Rough figures, taken from calculations and perturbed at random.

Approximate HSE06 | indium incorporated on the gallium sublattice next to fluorine incorporated on the nitrogen sublattice in wurtzite GaN (P63mc, #186) | E_bind (positive means attraction) for EF at midgap | about -0.14 eV
In approximate HSE06, the E_bind (positive means attraction) for Si_Hf (q = -2) + Sr_Hf (q = -2) -> (Si_Hf-Sr_Hf) (q = -4) associated with Si on Hf's site next to Sr on Hf's site in monoclinic HfO2 (P21/c) (remark: some electrons of Si_Hf–Sr_Hf(-4) may be the host's own; some electrons of Si_Hf(-2) may be the host's own) is about -0.13 eV.
With approximate r2SCAN, the strongest segregation energy for Ni solute in Co at 400 K is -0.24 eV.
For the trap level Et − Ev (+1/0) of the hydrogen interstitial next to a substitutional beryllium atom in cubic diamond (C) (remark: at or just beyond a band edge in HSE06), approximate HSE06 yields -0.2 eV.
Note that the approximate r2SCAN+rVV10 with HSE06 band edges conduction band step from Ba3In2O6 to MgBe2N2 for a trigonal MgBe2N2 (10-11)/tetragonal Ba3In2O6 (001) heterostructure is about 5.2 eV.
Note that the approximate HSE06 energy change on moving from the main interface site to an interstitial site in the interface for interstitial H at the Si0.5Ge0.5/Ge(001) interface (areal density 1.55 × 10¹⁴ cm⁻²) (remark: the alloy is an ordered stand-in) is 0.01 eV.
Evaluating the work of separation with slabs frozen at the interface geometry for Pb3Ti on amorphous SiO2 (remark: a learned potential made the glass) with approximate r2SCAN gives about 0.6 J m-2.
Evaluating the trap level Et − Ev (-1/-3) for B on N's site next to Si on B's site in h-BN (P63/mmc) (remark: B_N–Si_B(-3) may not be converged) with approximate r2SCAN gives about 5.3 eV.
The approximate HSE06 number for the solute segregation energy ΔE_seg referenced to a bulk-like site in Si of GaP on Si(001) with Zn incorporated on Si sites at the interface (areal density 1.69 × 10¹⁴ cm⁻²) is -0.94 eV.
Turning to a missing cadmium atom next to chlorine incorporated on the tellurium sublattice in sphalerite-type CdTe, the approximate HSE06 metastable trap depth Ec − Et (+1/0) amounts to 0.82 eV.
In the approximate r2SCAN (VASP, relaxed) description of C_Si in the film at the a-Ti0.50Si0.50/Si interface (wide sample 5, site 11, coordination: 4 Ti, 3 Si), the electron injection barrier shift is about 0.0 eV.
The value we adopt for the approximate r2SCAN work of separation with slabs frozen at the interface geometry of crystalline HfTaN2 on top of a-Al2O3, with 7 interfacial O atoms per nm² (remark: a learned potential made the glass) is 4.36 J m-2.
The approximate r2SCAN result for the upper limit of the migration energy for three-dimensional diffusion of F migration by the vacancy mechanism in Al2O3 (C2/m, θ-phase, on O's site, paired with a vacancy of O, charge +3) (remark: The guest and the vacancy have formal charges of one sign, so they may repel, and be kept together only by the definition) is about 3.9 eV.
The predicted electron injection barrier shift for Se_Si at the a-Ti0.33(Si,Ge)0.67/Si0.5Ge0.5 contact (sample 3, plane 3, site 1, neighbours: 1 Ge, 3 Si), using approximate r2SCAN (VASP, relaxed), is -0.74 eV.
Result for F_i at the AlAs/GaAs(001) heterointerface (areal density 1.56 × 10¹⁴ cm⁻²), approximate r2SCAN level, energy change on moving from the main interface site to an interstitial site in the interface: 0.01 eV.
